formula & symmetry & functional & formation energy [eV per atom] \\
\hline
HoLuP2S8 & Fmmm & ML-r2SCAN & -1.17 \\
Nb7Ag & R-3m & ML-r2SCAN & 0.09 \\